Approximate values: calculated results with some random noise added.

For rhombohedral molybdenum disulfide (0001) deposited on lead telluride (100), approximate r²SCAN+rVV10 gives the work per unit area to separate the interface into two free surfaces as 0.17 J m-2.
Property: valence-edge offset (hole barrier); system: amorphous Ho0.7Al0.3O1.5 on GaN (remark: a learned potential made the glass; 4f levels left out); approximate r²SCAN with hybrid band edges value: about 1.0 eV.
Q: What is the approximate PBE0 (2+/1+) thermodynamic transition level above the valence band edge for the complex formed by La incorporated on the Hf sublattice and a Si-on-Hf antisite defect (La(Hf)–Si(Hf)) in zircon-type HfSiO4 (remark: the host may rearrange around La_Hf–Si_Hf(+1))? A: about 0.90 eV.
With exchange and correlation described by approximate hybrid DFT (HSE06), the energy change on moving the impurity from the main interface site to a substitutional site in the third atomic layer of Si for P in place of Ge or Si at the interface of Si0.5Ge0.5 on Si(001) (1.69×10¹⁴ per cm²) (remark: the alloy is an ordered stand-in) is about 0.0 eV.
Applied to As on Ga's site next to Zn on Ga's site in zinc-blende GaAs (F-43m), approximate DFT (r2SCAN) gives the binding energy of the complex ((As(Ga)–Zn(Ga))′ formed from As(Ga)^{×} + Zn(Ga)′, isolated defects minus complex) as about 0.1 eV.
The table lists the approximate r²SCAN+rVV10 work of separation without relaxation for monolayer InSe on Cd(0001) as about 0.24 J m-2.
Approximate r²SCAN (VASP, relaxed, k points: 6) predicts the E_seg relative to the bulk for B substituting for Si in plane 5 (site 1, 4 Si neighbors) at the a-Ti0.50Si0.50/Si interface, sample 3 to be -0.58 eV.
The interface segregation energy E_seg with respect to bulk Ge that approximate hybrid DFT (HSE06) assigns to the Ge/Si0.25Ge0.75(001) heterojunction with Cu incorporated interstitially at the interface (sheet concentration of 1.59×10¹⁴ atoms/cm²) (remark: another sort of site lies lower; the alloy is an ordered stand-in) is about -0.1 eV.
[approximate DFT (r2SCAN)] The 3D migration energy Em (upper bound) for vanadium interstitial migration in monoclinic O2 Zr1 (P21/c, monoclinic, q = +2, unpaired electrons: 3) is 2.6 eV.
With approximate hybrid DFT (HSE06), the metastable (0/1-) thermodynamic transition level below the conduction band edge for the complex formed by Ga incorporated on the Sn sublattice and a vacant O site (Ga(Sn)–Va(O)) in alpha-SnO (P4/nmm) is 0.1 eV.
What does approximate r²SCAN+rVV10 with HSE06 band edges give for the CBO (film relative to the substrate) of a film of magnesium silicide (111) on lead selenide (111)? 0.66 eV.
Next is the AlAs1−xSbx (x = 0.25)/InxGa1−xAs (x = 0.4375) heterojunction, coherently strained to (110)-oriented InP0.9375Sb0.0625, where approximate HSE06 + spin-orbit coupling puts the CBO (second layer relative to the first layer) at -1.0 eV.
We report the approximate r²SCAN+rVV10 with HSE06 band edges VBO (film relative to the substrate) for a film of tantalum pentoxide (100) on ilmenite-type calcium stannate (0001) as -1.06 eV.
This section concerns the Mg0.3125Cd0.125Zn0.5625O/CdxZn1−xO (x = 0.25) heterojunction, coherently strained to (0001)-oriented ZnO, whose CBO (second layer relative to the first layer) in approximate HSE06 + spin-orbit coupling is -0.44 eV.
The approximate hybrid DFT (HSE06) functional places the metastable (1-/2-) thermodynamic transition level below the conduction band edge for the complex formed by a vacant Si site and interstitial H (Va(Si)–H(i)) in tetragonal O4 Si1 Zr1 (I41/amd) at 3.99 eV.
We consider Be in place of Ge or Si at the interface of Si0.5Ge0.5 on Ge(001) (1.55×10¹⁴ per cm²) (remark: the alloy is an ordered stand-in), for which the approximate DFT (r2SCAN) relative solute energy in bulk Si0.5Ge0.5 (solute in bulk Ge taken as zero) is 0.58 eV.
The approximate DFT (r2SCAN) data give the ΔG_seg at grain boundaries for a solid solution of nitrogen in cobalt at a temperature of 750 K as about -0.90 eV.
